A fitted model's guesses.

ML-r2SCAN+rVV10 predicts that Mg2As (I4/mmm, No. 139) has an ε_2^inter(0.75 eV) of 0.382.

ML-r2SCAN with HSE06 band edges gives Sn on In's site in In2Si2O7 (P21/c) (in the growth that favours it most) (remark: further charges may be stable) an E_f(q = -1, E_F = E_VBM) of 5.44 eV.